Surrogate-model predictions

1. AlN, complex formed by a Mn-on-Al substitution and a La-on-Al substitution: ML-estimated DFT-HSE06 (remark: shallow levels aren't counted) (+/2+) charge transition level above the VBM 0.68 eV
2. wurtzite GaN [P63mc], Hf on Ga's site next to interstitial Cu: ML-estimated DFT-HSE06 Eb for Fermi energy at mid-gap (positive means attraction) -0.22 eV